Estimates, from a fitted model

# ML-estimated smallest direct gap [eV]; ML-estimated Debye temperature [K]
Tl3SnCl5 3.43 135
CdH2 4.01 243
Nb1.7W0.3SnO6 2.40 381
Sr4Ti4Hg3Mo3O21 2.35 385
SbPSe4 1.58 163
Bi2P3H18C3I9 2.14 146
PrFe2N3 0.87 446
Hf7S3IN7 2.79 362
Ca2LuRuO6 1.84 466
Al2Cd0.4Be0.6Se4 3.31 276
Ca5Ga6O14 [Cmc21] 5.13 460
Cd3Te2Cl2 3.00 150
K2NiS2 [Ibam] 2.28 235
AlS [P63/mmc] 3.69 322
SrSe0.99S0.01 4.26 261
Ge0.83Sn0.17S 1.51 254
In6Te7 [P21/m] 0.47 161
BaCdCaP2 1.83 284
In3Ga3OsS11 2.46 247
Al4PdC4 2.09 656
Cd0.43Zn0.57O 2.44 337
Ge0.21Sn0.79Te 0.13 182
ZnPbS2 2.29 208
GeS0.26Se0.74 1.30 229